ML-r2SCAN+rVV10 with HSE06 band edges gives cubic Cu3NbS4(100) on cubic YNiBi(100) a valence-band offset (film minus the substrate) of -2.12 eV.
ML-r2SCAN+rVV10 with HSE06 band edges gives I4/mmm Sr2TiO4(001) on Pnma CsPbBr3(010) a valence-band offset (film minus the substrate) of -1.42 eV.
ML-r2SCAN+rVV10 with HSE06 band edges gives I4/mmm Cs2HgO2(101) on F-43m InAs(100) a valence-band offset (film minus the substrate) of -1.88 eV.
ML-r2SCAN+rVV10 with HSE06 band edges gives cubic NaCl(100) on tetragonal Rb2HgO2(001) a valence-band offset (film minus the substrate) of -2.29 eV.
ML-r2SCAN+rVV10 with HSE06 band edges predicts that P63mc CdS(11-20) on P63/mmc MoS2(0001) has a valence-band offset (film minus the substrate) of -0.79 eV.
ML-r2SCAN+rVV10 with HSE06 band edges gives B1 KI(100) on hexagonal BaNiO3(10-10) a valence-band offset (film minus the substrate) of 0.68 eV.
ML-r2SCAN+rVV10 with HSE06 band edges predicts that orthorhombic BaCO3(001) on InSe(0001) [P-6m2] has a valence-band offset (film minus the substrate) of -0.11 eV.
ML-r2SCAN+rVV10 with HSE06 band edges predicts that cubic ZrO2(111) on ScGa3N4(010) [Cm] [wurtzite (11-20)] has a valence-band offset (film minus the substrate) of -1.42 eV.
ML-r2SCAN+rVV10 with HSE06 band edges gives orthorhombic Ag3AsS4(010) on wurtzite-stannite Cu2CdSiS4(110) a valence-band offset (film minus the substrate) of -0.43 eV.
ML-r2SCAN+rVV10 with HSE06 band edges predicts that I-42d AgAlSe2(101) on Pnma SrCaGe(001) has a valence-band offset (film minus the substrate) of -1.79 eV.
ML-r2SCAN+rVV10 with HSE06 band edges predicts that monoclinic SrGeO3(100) on tetragonal BiOF(001), fit 2 has a valence-band offset (film minus the substrate) of -0.12 eV.
ML-r2SCAN+rVV10 with HSE06 band edges gives tetragonal Ga2AsP(100) [zincblende (110)] on rhombohedral MgTiO3(10-14) a valence-band offset (film minus the substrate) of 3.72 eV.